# Learned estimates of DFT results for real and hypothetical materials (not first-principles results)

ML-DFT (r2SCAN) predicts that amorphous Ga55Al26Ta19 oxide (remark: a learned potential made the glass) has an estimated electronic band gap taking tail states into account of 3.7 eV. ML-hybrid DFT (HSE06) predicts that melt-quenched amorphous Ge0.13Si0.09As0.21S0.57 (remark: a learned potential made the glass) has an estimated gap without tail states of 2.8 eV. ML-DFT (r2SCAN) predicts that melt-quenched amorphous La0.77Si0.18Ta0.05O1.64 (remark: a learned potential made the glass) has an estimated electronic band gap taking tail states into account of 4.1 eV. ML-DFT (r2SCAN) predicts that melt-quenched amorphous SiLaTaOxNy (Si:La:Ta = 56:35:9, O:N = 66:34) (remark: a learned potential made the glass) has an estimated electronic band gap taking tail states into account of 3.0 eV. ML-r2SCAN+D3 gives melt-quenched amorphous Si0.27As0.25Te0.12Se0.36 (remark: a learned potential made the glass) an estimated gap without tail states of 1.7 eV. ML-hybrid DFT (HSE06) gives amorphous Si78Ta17Sr5 oxynitride with 34% N (remark: a learned potential made the glass) an estimated electronic band gap taking tail states into account of 3.4 eV. ML-DFT (r2SCAN) predicts that melt-quenched amorphous SiScLaAlOxNy (Si:Sc:La:Al = 67:13:11:9, O:N = 69:31) (remark: a learned potential made the glass) has an estimated electronic band gap taking tail states into account of 3.3 eV. ML-hybrid DFT (HSE06) gives amorphous Se33Ga7Si6S54 (remark: a learned potential made the glass) an estimated gap without tail states of 2.4 eV.